Estimates, from a fitted model

# ML-estimated phononic thermal conductivity [W/(m K)]; ML-estimated polycrystalline bulk modulus [gigapascals]; ML-estimated coefficient of thermal conductivity [W m⁻¹ K⁻¹]; ML-estimated formation enthalpy [eV/at.]
ErAgBi2 is 1.7 63 24 -0.49
Mo0.81Fe0.1Co0.9Sb is 3.3 150 3.7 -0.14
Sr2BiAs2 is 1.1 43 4.5 -0.96
NaEuS2O9 is 1.9 52 3.2 -2.14
GdSn2Ru2 is 4.2 110 16 -0.46
Tm8Sb2S15 is 1.6 65 1.0 -1.86
tetragonal SmGe3Au (I4mm) is 2.2 90 17 -0.51
Ti0.94Sn0.06Co2O4 is 7.2 170 3.3 -2.13
InGeAu3 is 0.78 100 22 -0.10
Pr0.9Fe3.5Os0.5Sb12 is 1.2 90 1.4 -0.21
Au3ScS6 is 2.2 40 1.9 -0.53
TiAlTe2 is 4.6 44 2.7 -0.64
SbPtRh is 3.5 180 12 -0.44
NaSrP is 2.3 42 2.5 -0.97
BaCd1.99Mn0.01As2 is 2.4 50 2.5 -0.72
tetragonal LaNi4Sb2 (P42/mnm) is 2.7 120 10 -0.55
Nb0.8CoSb0.8Sn0.2 is 3.4 150 4.8 -0.34
La2Gd3Ni2 is 1.6 41 3.2 -0.25
ZrNi2P2 is 7.4 170 20 -0.97
CaSr2Sb2 is 1.4 33 1.7 -1.15
Ca3Dy2Be6Sb8 is 3.5 57 2.7 -0.59
Sr0.94Fe3.76Ni0.24Sb12.08 is 1.6 90 1.6 -0.19
tetragonal MgAs2Sn (I-42d) is 9 55 5.5 -0.37
KZrSi is 4.1 36 9 -0.39